Q: What does ML-DFT (PBEsol) give for the (211) surface of tetragonal Nb4MoAs4 (niobium molybdenum arsenide) in I4/m?
A: The work function is 4.19 eV.

Task: estimate the ML-DFT (r2SCAN) result for tetragonal Tm2Cu2In intermetallic in P4/mbm.
Answer: bulk modulus 84 GPa

Task: estimate the ML-r²SCAN+rVV10 result for hexagonal LaCu2(10-11) on a tetragonal Cu2HgGeS4(001) substrate (remark: this method failed a lab check).
Answer: work of separation 2.23 J/m²

Q: What does ML-DFT (r2SCAN) give for tetragonal AcVO4 (actinium vanadium oxide) in I4_1/a (remark: without LO-TO splitting)?
A: The top optical phonon is 852 cm-1.

Task: estimate the ML-hybrid DFT (HSE06) result for the (100) surface of tetragonal Zr2CoCuSn2 intermetallic in I-42d (from the bulk band edges).
Answer: ionization energy 4.43 eV

Q: What does ML-hybrid DFT (HSE06) give for amorphous Si49Al42Sr9 oxynitride with 8% N (remark: a learned potential made the glass)?
A: The estimated gap with tail states is 4.84 eV.

Q: What does ML-HSE06 + spin-orbit coupling give for the Ga0.625In0.375N/Ga0.25Al0.75N interface on a (0001) AlN substrate (remark: this method failed a lab check)?
A: The hole barrier from the first layer into the second is 1.13 eV.

Q: What does ML-DFT (r2SCAN) give for orthorhombic ScAu2 intermetallic in Cmmm?
A: The bulk modulus is 129 GPa.

Task: estimate the ML-DFT (r2SCAN) result for amorphous SiO2/HfO2 with a mixed-oxide dipole layer (50% Mo, 50% Ta) (remark: a learned potential made the glass; this method failed a lab check; the HfO2 is largely crystalline).
Answer: threshold shift -0.286 V

Q: What does ML-hybrid DFT (HSE06) give for monoclinic C14H12Cl2N2 in P2_1/c?
A: The estimated band gap is 4.05 eV.

Task: estimate the ML-DFT (r2SCAN) result for Y5Zn4Ga11Fe3 in Pm-3m.
Answer: estimated band gap 0.00 eV

Q: What does ML-DFT (PBEsol) give for orthorhombic NaScAl intermetallic in Pnma?
A: The energy of formation is -0.06 eV/atom.